# ML estimates

## Y4Pd3Ga (space group Pmm2)
ML-DFT (r2SCAN) results
imaginary part of the interband dielectric function at 5 eV: 6.56

## YTa7Ga4Pd28C40 (space group #71)
ML-DFT (r2SCAN) results
imaginary part of the interband dielectric function at 5 eV: 8.07

## PdGe3Se4 (space group #123)
ML-DFT (r2SCAN) results
imaginary part of the interband dielectric function at 5 eV: 4.96

## MnRuRhIn (space group #216)
ML-DFT (r2SCAN) results
imaginary part of the interband dielectric function at 5 eV: 7.26

## La6RhPt2 (space group P21/c)
ML-DFT (r2SCAN) results
imaginary part of the interband dielectric function at 5 eV: 7.14

## CaAu14Ga (space group P4/mmm)
ML-DFT (r2SCAN) results
imaginary part of the interband dielectric function at 5 eV: 5.15

## La2MgCu3Li4 (space group P-4m2)
ML-DFT (r2SCAN) results
imaginary part of the interband dielectric function at 5 eV: 4.11

## VOs2Si2 (space group #139)
ML-DFT (r2SCAN) results
imaginary part of the interband dielectric function at 5 eV: 11.5